Machine-learning estimates, not calculations

According to ML-estimated r2SCAN+rVV10, a hexagonal Ta$_{5}$N$_{6}$ (10$\bar{1}$0)/monoclinic Pd$_{7}$Se$_{2}$ (10$\bar{1}$) stack has a W$_{sep}$ of 3.36 J/m^2.
According to ML-estimated r2SCAN+rVV10, a CsCl-type ThTe (110)/rhombohedral LaCuO$_{3}$ (10$\bar{1}$4) stack has a W$_{sep}$ of 5.88 J/m^2.
At the ML-estimated r2SCAN+rVV10 level, Co(0001) on CoSi(001) (FeSi structure) (remark: this method has passed no lab check, and failed one on pairs that react) shows a W$_{sep}$ of 3.99 J/m^2.
At the ML-estimated r2SCAN+rVV10 level, an orthorhombic Nb$_{2}$B$_{3}$ (010)/cubic HfRu (110) stack shows a W$_{sep}$ of 4.49 J/m^2.
According to ML-estimated r2SCAN+rVV10, P-3m1 Ag2BaS2(0001) on R-3m Ca2PI(0001) has a W$_{sep}$ of 0.31 J/m^2.
According to ML-estimated r2SCAN+rVV10, a B2 VTc (110)/orthorhombic Fe$_{3}$Al$_{2}$Si$_{4}$ (010) stack has a W$_{sep}$ of 3.76 J/m^2.
According to ML-estimated r2SCAN+rVV10, a cubic YMg (110)/cubic ScB$_{12}$ (111) stack has a W$_{sep}$ of 4.7 J/m^2.
According to ML-estimated r2SCAN+rVV10, Ce(111) on Al2O3(100) (β-gallia structure) (remark: this method failed a lab check: a work of adhesion's change between two substrates) has a W$_{sep}$ of 1.03 J/m^2.
According to ML-estimated r2SCAN+rVV10, Mg (0001) bonded to YTaO$_{4}$ ($\bar{1}$11) (M′-fergusonite structure) (remark: this method failed a lab check: a work of adhesion's change between two substrates) has a W$_{sep}$ of 0.71 J/m^2.
According to ML-estimated r2SCAN+rVV10, Ca (001) bonded to VB (101) (CrB structure) (remark: this method has passed no lab check, and failed one on pairs that react) has a W$_{sep}$ of 2.22 J/m^2.
At the ML-estimated r2SCAN+rVV10 level, a monoclinic TiO (20$\bar{1}$)/cubic CaS (100) stack (remark: this method failed a lab check: work of separation) shows a W$_{sep}$ of 0.7 J/m^2.
According to ML-estimated r2SCAN+rVV10, a tetragonal TmOI (001)/orthorhombic AlInN$_{2}$ (110) [wurtzite (10-10)] stack has a W$_{sep}$ of 0.41 J/m^2.
According to ML-estimated r2SCAN+rVV10, a tetragonal Sr$_{2}$Nb$_{5}$O$_{9}$ (001)/cubic TiPtGe (100) stack (remark: this method failed a lab check: work of separation) has a W$_{sep}$ of 2.03 J/m^2.
At the ML-estimated r2SCAN+rVV10 level, a tetragonal Co$_{2}$B (101)/trigonal SrMg$_{2}$Sb$_{2}$ (0001) stack (remark: this method failed a lab check: work of separation) shows a W$_{sep}$ of 1.64 J/m^2.
At the ML-estimated r2SCAN+rVV10 level, a rhombohedral B$_{13}$C$_{2}$ (01$\bar{1}$5)/hcp Os (0001) stack shows a W$_{sep}$ of 4.45 J/m^2.
According to ML-estimated r2SCAN+rVV10, a hexagonal Hf$_{5}$Ge$_{3}$ (10$\bar{1}$0)/tetragonal Co$_{2}$B (101) stack has a W$_{sep}$ of 4.63 J/m^2.
According to ML-estimated r2SCAN+rVV10, Cmcm CaAg(111) on R-3m Tl2O(0001) (remark: this method failed a lab check: work of separation) has a W$_{sep}$ of 0.79 J/m^2.
At the ML-estimated r2SCAN+rVV10 level, Co (0001) bonded to Ca-ended CaZrO$_{3}$ (010) (orthorhombic perovskite structure) (remark: this method failed a lab check: a work of adhesion's change between two substrates) shows a W$_{sep}$ of 1.16 J/m^2.
At the ML-estimated r2SCAN+rVV10 level, a tetragonal HfH$_{2}$ (101)/monoclinic HfZrO$_{4}$ (001) [ferroelectric hafnia (100)] stack (remark: this method failed a lab check: work of separation) shows a W$_{sep}$ of 1.75 J/m^2.
At the ML-estimated r2SCAN+rVV10 level, a tetragonal Ta$_{2}$Si (101)/hexagonal MoS$_{2}$ (0001) stack (remark: this method failed a lab check: work of separation) shows a W$_{sep}$ of 1.06 J/m^2.
At the ML-estimated r2SCAN+rVV10 level, a fcc Pt (111)/CsCl-type NdCd (110) stack shows a W$_{sep}$ of 4.01 J/m^2.
At the ML-estimated r2SCAN+rVV10 level, an orthorhombic Al$_{4}$CO$_{4}$ (110)/monoclinic MgWO$_{4}$ (010) stack shows a W$_{sep}$ of 1.43 J/m^2.
At the ML-estimated r2SCAN+rVV10 level, a tetragonal ZnGeP$_{2}$ (110)/orthorhombic YF$_{3}$ (010) stack shows a W$_{sep}$ of 0.28 J/m^2.
According to ML-estimated r2SCAN+rVV10, Fm-3m CoSi2(110) on Fm-3m Rh2P(111) has a W$_{sep}$ of 3.06 J/m^2.